Estimates, from a fitted model

ML-estimated highest optical phonon frequency [cm⁻¹]:
Zr2Ni2Ge3: 310
Rb2CuS2: 384
AlZn6La2P7: 393
Mg4TeP2: 358
Cs3Ta0.94As0.06O8: 861
SnICl: 219
Sr0.1Ba1.9K0.97Te0.89O6: 752
AsH4IO4: 2934